Surrogate-model predictions

When HfRu(110) on P(010) is calculated with estimated r²SCAN+rVV10 (remark: this method failed a lab check: work of separation), the work of separation is 2.45 J/m².
When TaNi2(001) on LaCuO2(01-12) is calculated with estimated r²SCAN+rVV10 (remark: this method failed a lab check: work of separation), the work of separation is 1.94 J/m².
When ZrTe3(001) on Ag(100) is calculated with estimated r²SCAN+rVV10, the work of separation is 1.03 J/m².
When the Pd(111)/TaB(101) interface is calculated with estimated r²SCAN+rVV10 (remark: this method has passed no lab check, and failed one on pairs that react), the work of separation is 4.61 J/m².